Machine-learning estimates, not calculations

With estimated r2SCAN+rVV10, we obtain for the V(110)/pseudobrookite-type Ta3N5(110) interface (remark: this method failed its lab check) a work of separation of 3.8 J/m2.